CuPt₃Zr₂ (space group P4/mmm) by ML-r2SCAN -> ρλ figure of merit along the worst transport axis 26.4 ×10⁻¹⁶ Ω m²
Sn₄AlMg₅ (space group P4/mmm) by ML-r2SCAN -> ρλ figure of merit along the worst transport axis 14.0 ×10⁻¹⁶ Ω m²
Ba2Co4SnSi3 (space group P-4m2) by ML-r2SCAN -> ρλ figure of merit along the worst transport axis 58 ×10⁻¹⁶ Ω m²
Pd₂Sn₄NiSr₄Ba₄ (space group P3̄1m) by ML-r2SCAN -> ρλ figure of merit along the worst transport axis 130 ×10⁻¹⁶ Ω m²
Ba₃TiAl₁₁Si₈Ru (space group C2/m) by ML-r2SCAN -> ρλ figure of merit along the worst transport axis 100 ×10⁻¹⁶ Ω m²
BiYPd₅ (space group Cm) by ML-r2SCAN -> ρλ figure of merit along the worst transport axis 26.0 ×10⁻¹⁶ Ω m²
VTi₂Zr₃C₆ (space group C2/m) by ML-r2SCAN -> ρλ figure of merit along the worst transport axis 20.0 ×10⁻¹⁶ Ω m²
Pd₂CuV₆ (space group P6̄2m) by ML-r2SCAN -> ρλ figure of merit along the worst transport axis 27.8 ×10⁻¹⁶ Ω m²
Ir₃RhCo₂ (space group R3̄m) by ML-r2SCAN -> ρλ figure of merit along the worst transport axis 13.6 ×10⁻¹⁶ Ω m²
TiWVZn (space group P4mm) by ML-r2SCAN -> ρλ figure of merit along the worst transport axis 21.6 ×10⁻¹⁶ Ω m²
CoNiRu4Ga2 (space group P4/mmm) by ML-r2SCAN -> ρλ figure of merit along the worst transport axis 13.7 ×10⁻¹⁶ Ω m²
Rh₂Pt₂NiFeAl₈ (space group I4/mmm) by ML-r2SCAN -> ρλ figure of merit along the worst transport axis 23.6 ×10⁻¹⁶ Ω m²
In₂AuNi₂ (space group Immm) by ML-r2SCAN -> ρλ figure of merit along the worst transport axis 13.7 ×10⁻¹⁶ Ω m²
V7Ga (space group I4/mmm) by ML-r2SCAN -> ρλ figure of merit along the worst transport axis 18.6 ×10⁻¹⁶ Ω m²
Ge₈AuSe₂ (space group Cm) by ML-r2SCAN -> ρλ figure of merit along the worst transport axis 189 ×10⁻¹⁶ Ω m²
SnAl₂Ir₂NiY₃ (space group Amm2) by ML-r2SCAN -> ρλ figure of merit along the worst transport axis 28.6 ×10⁻¹⁶ Ω m²
CaScPt2 (space group P4/mmm) by ML-r2SCAN -> ρλ figure of merit along the worst transport axis 11.7 ×10⁻¹⁶ Ω m²
RhCoTi₄Li₂ (space group R3m) by ML-r2SCAN -> ρλ figure of merit along the worst transport axis 38.2 ×10⁻¹⁶ Ω m²
AlRh₂Ru₃ (space group C2/m) by ML-r2SCAN -> ρλ figure of merit along the worst transport axis 17.3 ×10⁻¹⁶ Ω m²
FeSr₂GeO₆ (space group R3̄m) by ML-r2SCAN+U -> ρλ figure of merit along the worst transport axis 152 ×10⁻¹⁶ Ω m²
Ir₂Pt₉Fe (space group P4/mmm) by ML-r2SCAN -> ρλ figure of merit along the worst transport axis 12.0 ×10⁻¹⁶ Ω m²
NbFe2Pt9 (space group P4/mmm) by ML-r2SCAN -> ρλ figure of merit along the worst transport axis 32.1 ×10⁻¹⁶ Ω m²
YMg14Ti (space group Pm) by ML-r2SCAN -> ρλ figure of merit along the worst transport axis 30.1 ×10⁻¹⁶ Ω m²
TiLa3Ni12 (space group R3c) by ML-r2SCAN -> ρλ figure of merit along the worst transport axis 33.0 ×10⁻¹⁶ Ω m²
Pd₅Mg₂As (space group Pbam) by ML-r2SCAN -> ρλ figure of merit along the worst transport axis 23.6 ×10⁻¹⁶ Ω m²
MoTaC (space group P2₁/c) by ML-r2SCAN -> ρλ figure of merit along the worst transport axis 21.9 ×10⁻¹⁶ Ω m²
NbPt6Sn (space group P4/mmm) by ML-r2SCAN -> ρλ figure of merit along the worst transport axis 23.4 ×10⁻¹⁶ Ω m²
TaNb2Ge (space group P4/mmm) by ML-r2SCAN -> ρλ figure of merit along the worst transport axis 13.4 ×10⁻¹⁶ Ω m²
BiCo₅Y₅P₄ (space group P4̄) by ML-r2SCAN -> ρλ figure of merit along the worst transport axis 63 ×10⁻¹⁶ Ω m²
RhSn₂Ti₁₂Sc₂O (space group P3̄m1) by ML-r2SCAN -> ρλ figure of merit along the worst transport axis 42.0 ×10⁻¹⁶ Ω m²
In₈Cr₄Dy (space group I4/mmm) by ML-r2SCAN -> ρλ figure of merit along the worst transport axis 43.3 ×10⁻¹⁶ Ω m²
Ga₃ZnNi₄ (space group P4/mmm) by ML-r2SCAN -> ρλ figure of merit along the worst transport axis 8.3 ×10⁻¹⁶ Ω m²